| Compound | Space group | Theory | Result |
|---|---|---|---|
| FeCo12Zn3 | Cmmm | ML-r²SCAN | crystallographic density Dx 8.82 g cm⁻³ |
| Nb-Cu-Zr compound Nb5Cu4Zr4 | No. 87 | ML-r²SCAN | reflectance (λ = 650 nm) 60.6 % |